Machine-learning estimates, not calculations

| Crystal | Theory | Remark | Work of separation [J/m²] |
|---|---|---|---|
| RhSi (100)/NbRh3 (110) interface | ML-predicted r2SCAN+rVV10 | - | 3.84 |
| Cu3Sn (021)/Al (100) interface | ML-predicted r2SCAN+rVV10 | - | 2.12 |
| I4/m Nb5Te4(100) on Pnnm Zr2Se(110) | ML-predicted r2SCAN+rVV10 | - | 1.13 |
| Pd3Sn (111)/La2Pd2O5 (100) interface | ML-predicted r2SCAN+rVV10 | this method failed a lab check: work of separation | 1.06 |
| Mo5Si3 (100)/AcOCl (001) interface | ML-predicted r2SCAN+rVV10 | this method failed a lab check: work of separation | 0.76 |
| PtSi (100)/LaS (100) interface | ML-predicted r2SCAN+rVV10 | - | 2.09 |
| Ru2Si (010)/CaTi2O4 (001) interface | ML-predicted r2SCAN+rVV10 | - | 2.26 |
| Pm-3m TmMg(100) on P42/nmc HfO2(100) | ML-predicted r2SCAN+rVV10 | this method failed a lab check: work of separation | 1.99 |
| Sn (100)/AgInO2 (01-12) interface | ML-predicted r2SCAN+rVV10 | this method failed a lab check: work of separation | 0.96 |
| I4/mmm ZrH2(101) on P4/nmm SrHBr(001) | ML-predicted r2SCAN+rVV10 | this method failed a lab check: work of separation | 0.27 |
| I4/mmm WSi2(110) on P63/mmc NbSe2(0001) | ML-predicted r2SCAN+rVV10 | - | 1.31 |
| Ti2O (0001)/SrZn2P2 (0001) interface | ML-predicted r2SCAN+rVV10 | this method failed a lab check: work of separation | 2.77 |
| R-3m HgIn(01-12) on Fm-3m AgCl(100) | ML-predicted r2SCAN+rVV10 | this method failed a lab check: work of separation | 0.68 |
| Ir3Si (001)/SrMoO4 (001) interface | ML-predicted r2SCAN+rVV10 | this method failed a lab check: work of separation | 1.19 |
| I4/m Ti5Te4(110) on Cmcm ZrGe2(001) | ML-predicted r2SCAN+rVV10 | - | 1.09 |
| FeNi (100)/CdSnP2 (101) interface | ML-predicted r2SCAN+rVV10 | this method failed a lab check: work of separation | 2.45 |
| Pd7Se2 (001)/Ir3Si (110) interface | ML-predicted r2SCAN+rVV10 | - | 3.62 |
| Fm-3m Ir2P(110) on P63/mmc Mg(0001) | ML-predicted r2SCAN+rVV10 | - | 3.09 |
| P21/m MoTe2(001) on Pnnm Ti2Se(110) | ML-predicted r2SCAN+rVV10 | - | 1.91 |
| Mo (100)/SiO2 (110) (I-42d) interface | ML-predicted r2SCAN+rVV10 | this method failed a lab check: work of separation | 2.35 |
| Pm-3m ThTe(110) on C2/m CuAl(11-2) | ML-predicted r2SCAN+rVV10 | - | 1.82 |
| Mo3B2 (201)/SrAs (10-10) interface | ML-predicted r2SCAN+rVV10 | this method failed a lab check: work of separation | 2.41 |
| V8N (100)/Pt6Si5 (001) interface | ML-predicted r2SCAN+rVV10 | - | 4.72 |
| V3Si (110)/TiB (001) interface | ML-predicted r2SCAN+rVV10 | - | 5.84 |